Surrogate-model predictions

polar orthorhombic HfO₂, Feᵢ migration, q = +2
functional: surrogate r2SCAN meta-GGA
migration barrier: 2.73 eV